ML estimates for known or invented materials (not calculations)

ML-HSE06 hybrid DFT run on tetragonal TiO2 (space group #136), vanadium at the Ti position (remark: further charges may be stable) finished: transition level above valence band (+1/0) = 1.4 eV
ML-DD-RSH-CAM run on tetragonal Na2Sr3Ge6As2P6 (space group #79), Se at the P position (SeP) (remark: further charges may be stable) finished: transition level above valence band (+1/0) = 1.4 eV
ML-r2SCAN with HSE06 band edges run on orthorhombic W2O3(PO4)2 (space group #62), interstitial H (H(i)) (remark: further charges may be stable) finished: transition level above valence band (+1/0) = 3.2 eV
ML-DD-RSH-CAM run on Na9HfMg6Ru3O20 (space group Pm-3m), Dy on Ru's site (remark: further charges may be stable; 4f levels left out) finished: transition level above valence band (+1/0) = 1.2 eV
ML-HSE06 hybrid DFT run on trigonal Ac2Ti3O9 (space group #164), O vacancy (VO) (remark: further charges may be stable) finished: transition level above valence band (+1/0) = 3.6 eV
ML-HSE06 hybrid DFT run on trigonal BaMg2P2 (space group #164), O at the P position (OP) (remark: further charges may be stable) finished: transition level above valence band (+1/0) = 1.7 eV
ML-r2SCAN with HSE06 band edges run on tetragonal Zn2GeSiP4 (space group #82), O at the P position (OP) (remark: further charges may be stable) finished: transition level above valence band (+1/0) = 0.8 eV
ML-HSE06 hybrid DFT run on CdZnSi2P4 (space group I-4), Ni on Zn's site (remark: further charges may be stable) finished: transition level above valence band (+1/0) = 0.1 eV
ML-DD-RSH-CAM run on rhombohedral MgZn3S4 (space group #166), I at the S position (IS) (remark: further charges may be stable) finished: transition level above valence band (+1/0) = 3.3 eV
ML-r2SCAN with HSE06 band edges run on Ag2RhF5 (space group Cmcm), interstitial Rh (remark: further charges may be stable) finished: transition level above valence band (+1/0) = 1.4 eV
ML-HSE06 hybrid DFT run on Cu2GaBS4 (space group I-4), Sm on Cu's site (remark: further charges may be stable; 4f levels left out) finished: transition level above valence band (+1/0) = 1.8 eV
ML-r2SCAN with HSE06 band edges run on monoclinic Zn2Si2SbAs3 (space group #5), Cu at the Zn position (CuZn) (remark: further charges may be stable) finished: transition level above valence band (+1/0) = 0.0 eV
ML-HSE06 hybrid DFT run on tetragonal MgCdS2 (space group #115), W at the Cd position (WCd) (remark: further charges may be stable) finished: transition level above valence band (+1/0) = 2.4 eV
ML-HSE06 hybrid DFT run on La2O3 (space group Ia-3), Dy on La's site (remark: further charges may be stable; 4f levels left out) finished: transition level above valence band (+1/0) = 0.5 eV
ML-r2SCAN with HSE06 band edges run on monoclinic MgV2O6 (space group #12), antisite vanadium on the Mg sublattice (remark: further charges may be stable) finished: transition level above valence band (+1/0) = 3.1 eV
ML-DD-RSH-CAM run on monoclinic Zn2MoO4(TiO3) (space group #4), antisite Mo on the Ti sublattice (MoTi) (remark: further charges may be stable) finished: transition level above valence band (+1/0) = 4.4 eV